Properties predicted by machine learning (not calculations).

With ML-r2SCAN+rVV10, we obtain for GaO$_3$P (R-3) a G-modulus of 20 GPa.

Calculations on glassy aluminum silicon scandium oxynitride (Al$_{0.49}$Si$_{0.33}$Sc$_{0.18}$O$_{1.427}$N$_{0.159}$) with ML-HSE06 (remark: a learned potential made the glass) yield an estimated gap with tail states of 4.7 eV.